{"compound": "monoclinic Nd₂NiPtO₆", "space_group": "P2₁/c, monoclinic", "system": "(110) face", "method": "ML-DFT-r2SCAN", "surface energy [J/m²]": 1.68}
{"compound": "tetragonal Na₂SiBr₆", "space_group": "P4/mnc, tetragonal", "system": "(110) face", "method": "ML-r2SCAN+rVV10", "surface energy [J/m²]": 0.18}